Estimates, from a fitted model

# ML-estimated bulk modulus K [GPa]
Ta0.9Mo0.1B 306
SrGe3Rh 82
Er2Ca2O5 123
AlLu 75
H3La6NdO12 104
BaTb3H11 59
AlMnO2 177
PrRhBi3 77
Zn3O4 150
Nd3IrRu2 95
tetragonal HoS4V [I4_1/amd, No. 141] 65
cubic TlNi [Fd-3m, No. 227] 97
NbGa 166
RbNa4NbO5 52
Sc11Ir 64
Ta13O24 254
Ca2Al2GeO7 98
OsS1.872O0.078 217
tetragonal SrNi2Si2 [I4/mmm, No. 139] 75
PRh 192
Gd2H6O14Si6Ti 56
Na4Sr3Sn2N6 77
Cs4Be3S5 24.9
CrCuBiO 82